Q: What does ML-DFT (r2SCAN) give for the (110) surface of monoclinic beryllium mercury zinc sulfide (Be<sub>7</sub>HgZn<sub>16</sub>S<sub>24</sub>) (No. 6)?
A: The surface formation energy is 0.5 J/m^2.